Machine-learning estimates, not calculations

{"formula": "4H-SiC", "case": "Be_Si-Ca_Si complex", "xc": "ML-predicted HSE06", "remark": "shallow levels aren't counted", "distance of the -3/-4 level below the conduction band [eV]": 0.27}
{"formula": "monoclinic ZrO2", "sg": "P21/c", "case": "Zn-on-Zr substitution and C occupying one Zr site side by side", "xc": "surrogate HSE06", "remark": "shallow levels aren't counted", "ε(0/-1) measured down from the conduction band edge [eV]": 3.77}
{"formula": "ZrSiO4", "sg": "I41/amd", "case": "complex of antimony at a zirconium site and tin substituting for silicon", "xc": "ML-HSE06", "remark": "shallow levels aren't counted", "charge transition level (+1/-1) below the conduction band minimum [eV]": 2.29}
{"formula": "wurtzite AlN", "case": "As substituting for N next to a Ba_Al substitution", "xc": "ML-HSE06", "remark": "shallow levels aren't counted", "ε(+2/+1) measured down from the conduction band edge [eV]": 4.28}
{"formula": "alpha-Al2O3", "sg": "R-3c", "case": "single Al vacancy immediately neighbouring an empty Al lattice site", "xc": "ML-HSE06", "remark": "shallow levels aren't counted", "ε(-4/-5) measured down from the conduction band edge [eV]": 5.3}
{"formula": "hexagonal GeO2", "case": "Ag on Ge's site next to Ga on Ge's site", "xc": "estimated HSE06", "remark": "shallow levels aren't counted", "transition level below conduction band (0/-1) [eV]": 3.74}
{"formula": "Hf0.5Zr0.5O2 in hafnia's polar orthorhombic form, with Hf and Zr in alternate (001) planes", "case": "nearest-neighbour configuration of La substituting for Zr and the P-on-Zr substitution", "xc": "surrogate HSE06", "remark": "shallow levels aren't counted", "depth of the +1/0 level below the CBM [eV]": 4.75}
{"formula": "monoclinic HfO2", "sg": "P21/c", "case": "Be_i interstitial beside a W atom occupying a Hf site", "xc": "ML-HSE06", "remark": "shallow levels aren't counted", "charge transition level (-1/-2) below the conduction band minimum [eV]": 0.46}